Calculated results with some random noise added

When Li on Zn's site next to interstitial F in InGaZnO4 (P2/m) (an ordered alloy) is calculated with approximate hybrid DFT (HSE06) (remark: Li_Zn–F_i can rearrange into a lower defect; F_i can rearrange into a lower defect), the pairing energy for E_F at midgap (energy released on pairing) is -0.38 eV. We ran approximate hybrid DFT (HSE06) on the point defect Sc_Zr in monoclinic zirconium oxide and found that its (0/-) level's depth below the conduction band minimum is 5.08 eV. When vacancy-mediated tin diffusion on the zinc sublattice in zincblende zinc(II) selenide (net charge 0) is calculated with approximate DFT (r2SCAN), the ΔE_m for 3D migration is 1.58 eV. When substitutional gold paired with the vanadium interstitial in diamond cubic silicon (#227) is calculated with approximate hybrid DFT (HSE06), the (0/-) level relative to the valence band maximum is 0.77 eV. We ran approximate hybrid DFT (HSE06) on the N_Ge-Sn_Ge associate in diamond-cubic germanium and found that its (0/-) level relative to the valence band maximum is 0.47 eV. When the Al_Hf-Ta_Hf associate in HZO (HfZrO4) (#7) (compositionally ordered alloy) is calculated with approximate hybrid DFT (HSE06), the (0/-) level relative to the valence band maximum is 4.52 eV. When the N_O-V_Sc associate in cubic scandium(III) oxide (#206) is calculated with approximate hybrid DFT (HSE06), the (+/0) level relative to the valence band maximum is 2.42 eV. When the Al_Hf-Mg_Hf associate in ferroelectric orthorhombic hafnium dioxide is calculated with approximate hybrid DFT (HSE06), the pairing energy for E_F at the CBM (energy released on pairing) is 0.01 eV. We ran approximate hybrid DFT (HSE06) on the C_N-O_N associate in c-boron nitride and found that its pairing energy for neutral defects (energy released on pairing) is 5.08 eV. When a germanium atom occupying a silicon lattice site paired with a vanadium atom occupying a silicon lattice site in 4H-silicon carbide is calculated with approximate hybrid DFT (HSE06), the pairing energy for (Ge_Si-vanadium_Si) (q = 0) from Ge_Si (q = 0) + vanadium_Si (q = 0) (energy released on pairing) is -0.16 eV. When the As_C-P_C associate in carbon (C) (#227) is calculated with approximate hybrid DFT (HSE06) (remark: As_C–P_C(0) has rearranged away from the named sites; the host may rearrange around As_C–P_C(0)), the pairing energy for (As_C-P_C) (q = 0) from As_C (q = 0) + P_C (q = 0) (energy released on pairing) is 1.62 eV. We ran approximate hybrid DFT (HSE06) on Si on Sb's site next to a vacancy of Ga in zinc-blende GaSb (F-43m) (remark: Si_Sb–v_Ga can rearrange into a lower defect) and found that its (2-/3-) level relative to the valence band maximum is 0.72 eV. When N on O's site next to a vacancy of Al in θ-Al2O3 (C2/m) is calculated with approximate hybrid DFT (HSE06) (remark: N_O–v_Al(+4) may not be converged; N_O–v_Al can rearrange into a lower defect), the (4+/3+) level relative to the valence band maximum is 0.58 eV. When the C_O-S_O associate in α-quartz silicon dioxide is calculated with approximate hybrid DFT (HSE06), the (+/0) level relative to the valence band maximum is 3.13 eV. We ran approximate hybrid DFT (HSE06) on the C_N-Li_i associate in wurtzite gallium(III) nitride and found that its pairing energy for (C_N-Li_i) (q = +1) from C_N (q = 0) + Li_i (q = +1) (energy released on pairing) is -0.03 eV. When the Al_Ge-F_O associate in α-quartz germanium oxide (#152) is calculated with approximate hybrid DFT (HSE06), the (+/0) level relative to the valence band maximum is 0.63 eV. When the C_N-C_N associate in sinoite (disilicon dinitride oxide) is calculated with approximate hybrid DFT (HSE06), the (-/2-) level relative to the valence band maximum is 4.02 eV. We ran approximate hybrid DFT (HSE06) on the As_Ga-H_i associate in cubic gallium(III) arsenide and found that its pairing energy for neutral defects (energy released on pairing) is 1.54 eV. We ran approximate hybrid DFT (HSE06) on Si on La's site next to interstitial O in hexagonal La2O3 (P-3m1) and found that its pairing energy for neutral defects (energy released on pairing) is 2.88 eV. When diffusion of interstitial indium in tetragonal strontium titanium oxide (triply positive) is calculated with approximate hybrid DFT (HSE06), the ΔE_m for 3D migration is 0.58 eV. We ran approximate hybrid DFT (HSE06) on the point defect F_O in zircon-type ZrSiO4 (remark: the host may rearrange around F_O(-1)) and found that its (+/-) level relative to the valence band maximum is 5.41 eV. We ran approximate hybrid DFT (HSE06) on the Ca_Ga-V_Ga associate in monoclinic gallia (remark: Ca_Ga–v_Ga(+3) can rearrange into a lower defect; the host may rearrange around Ca_Ga–v_Ga(+3); Ca_Ga–v_Ga(0) can rearrange into a lower defect; Ca_Ga–v_Ga can rearrange into a lower defect) and found that its (3+/0) level relative to the valence band maximum is 0.59 eV. When the Si_In-Si_In associate in CuAu-type GaInAs2 (compositionally ordered alloy) is calculated with approximate hybrid DFT (HSE06), the pairing energy for E_F at the VBM (energy released on pairing) is -0.35 eV. When diffusion of interstitial tungsten in anatase titania (net charge +6) is calculated with approximate hybrid DFT (HSE06) (remark: In r2SCAN a form with the displaced host atom further from the guest, or the host further rearranged, lies up to 0.5 eV below the lowest compact form), the ΔE_m for 3D migration is 2.66 eV.